Learned estimates of DFT results for possibly hypothetical materials (not first-principles results).

tetragonal Al₂Ag₅Ni(100) slab in No. 123 / ML-RPBE / energy of hydrogen adsorption with the revised Perdew–Burke–Ernzerhof (RPBE) functional: -0.03 eV
PrAs in Fm-3m, (100) surface / ML-RPBE / energy of hydrogen adsorption with the revised Perdew–Burke–Ernzerhof (RPBE) functional: 0.70 eV
tetragonal HoB₂Os(110) slab in No. 135 / ML-r2SCAN / ΔE_CO* (r2SCAN): -2.66 eV
cubic PtNbTi₂(110) slab in No. 225 / an ML model of the study of adsorption in HSE06 (starting from r2SCAN's structures) / E_ads(H) from HSE06: -1.23 eV
trigonal Ru₂CuO₆(123̄1) slab in No. 150 / ML-r2SCAN / ΔE_O* (r2SCAN): 2.03 eV
CoIrGe in Pnma, (210) surface / an ML model of the study of adsorption in HSE06+D4 (starting from r2SCAN+rVV10's structures) / ΔE_ads of S (HSE06-D4): -1.80 eV
orthorhombic Bi₃Ag(011) slab in No. 44 / an ML model of the study of adsorption in HSE06 (starting from r2SCAN's structures) / E_ads(O) from HSE06: 1.38 eV
orthorhombic CdPt₅(110) slab in No. 65 / ML-RPBE / energy of hydrogen adsorption with the revised Perdew–Burke–Ernzerhof (RPBE) functional: -0.40 eV
orthorhombic Pd₃CoGe₂(001) slab in No. 19 / an ML model of the study of adsorption in HSE06+D4 (starting from r2SCAN's structures) / ΔE_ads of H (HSE06-D4): -0.35 eV
orthorhombic Pt₃Si₂(130) slab in No. 63 / an ML model of the study of adsorption in HSE06 (starting from r2SCAN's structures) / HSE06 adsorption energy of OH: -0.81 eV
cubic CoScSi(100) slab in No. 198 / ML-r2SCAN / ΔE_OH* (r2SCAN): -2.16 eV
Zr2Si3S in Cmcm, (001) surface / ML-RPBE / RPBE adsorption energy of COOH: 0.04 eV